Compound & Symmetry & Case & Theory & Remark & Result \\
\hline
amorphous SiO$_2$/HfO$_2$ with a mixed-oxide dipole layer (50% Sm, 50% W) & - & - & ML-r2SCAN & a learned potential made the glass; this method failed a lab check; the HfO2 is largely crystalline & ΔV$_T$ -0.297 V \\
hexagonal MgB$_2$(0001) deposited on tetragonal KAgO(101) & - & - & ML-r2SCAN+rVV10 & this method failed a lab check & work of separation W$_{sep}$ 1.67 J m⁻² \\
F$_6$Ge$_2$Ni & P2/c & - & ML-HSE06 & - & estimated bandgap energy 5.11 eV \\
Ce5Si3 & P63/mcm & (10-11) surface & ML-LDA & - & workfunction 3.04 eV \\
amorphous SiO$_2$/HfO$_2$ with a mixed-oxide dipole layer (50% Nb, 50% Gd) & - & - & ML-r2SCAN & a learned potential made the glass; this method failed a lab check; the HfO2 is largely crystalline & ΔV$_T$ -0.207 V \\
interface of GaAsSb (31.25% Sb) with In$_{0.125}$Al$_{0.875}$As$_{0.875}$P$_{0.125}$ on In$_{0.375}$Al$_{0.625}$As(001) & - & - & ML-HSE06 with spin–orbit coupling & this method failed a lab check & valence band offset E$_v$(GaAs$_{0.6875}$Sb$_{0.3125}$) − E$_v$(In$_{0.125}$Al$_{0.875}$As$_{0.875}$P$_{0.125}$) 0.76 eV \\
ZrTi3Mn3P2Pt7 & P1 & - & ML-r2SCAN & - & plasma frequency 1.96 eV \\
OSiSm$_2$Sr$_2$U & C2/m & - & ML-r2SCAN & - & bulk modulus K 45.5 GPa \\